These notes report only estimates from a machine-learned model of what the named methods would give, not calculations or measurements. Some random noise has been added.

According to ML-DFT-r2SCAN, the film-substrate work of separation (including relaxation, with the impurity remaining on the surface where it is more stable) for the Au (001)/SiO2 (101) (α-cristobalite type) stack with O at 10.6 atoms per nm² between the layers (remark: not checked against measurements) equals 0.1 J m-2.
What does ML-DFT-r2SCAN give for the interfacial work of separation (both surfaces relaxed, impurity retained by the one that binds it more strongly) of Rh (111) on O-terminated delafossite-structured PtCoO2 (0001) with Mn at 0.57 monolayer coverage where the two meet (remark: not checked against measurements)? 3.3 J m-2.
The short answer is that the ML-DFT-HSE06 complex binding energy (neutral pair from neutral constituents, > 0 is attractive) for a sodium–gold defect pair (Na_In–Au_i) in bixbyite In2O3 is 3.39 eV.
The ML-DFT-HSE06 number for the pairing energy (neutral pair from neutral constituents, positive means attraction) of Bi on As's site next to interstitial H in CuAu-I ordered InGaAs2 (P-4m2, an ordered alloy) is about 0.19 eV.
Method: ML-DFT-r2SCAN; property: segregation energy (dopant energy at the best interface site minus that inside the semiconductor); structure: the B interstitial in the interfacial region of W5Si3/Si (111) (remark: an idealized interface); value: -3.5 eV.
